Calculated results with some random noise added

zinc-blende GaAs [F-43m], substitutional zinc on the gallium sublattice beside substitutional silicon on the gallium sublattice / approximate HSE06 / binding energy (positive if they attract) (Si_Ga(+1) + Zn_Ga(-1) → Si_Ga–Zn_Ga(0)) 0.35 eV